Machine-learning estimates for real and hypothetical materials (not first-principles results)

We ran ML-DFT-r2SCAN on CoW2B2 [Immm] and found that its bulk modulus is 358 GPa.